ML estimates for real and hypothetical materials

[ML-HSE] ScSbTe3 (Pnma, #62), Mo_Sc center (remark: further charges may be stable): transition level ε(+1/0) measured from the VBM = 0.2 eV
[ML-r²SCAN] Y4Ni13C4 (Cmmm), (010) surface: ΔE_COOH* (r2SCAN) = -2.3 eV
[ML-r²SCAN] melt-quenched amorphous Fe67Al18Nb15 (remark: a learned potential made the glass): mass per unit volume = 7.0 g/cm^3
[ML-r²SCAN+D4] CuO5 (P-1): heat of formation = -0.2 eV atom⁻¹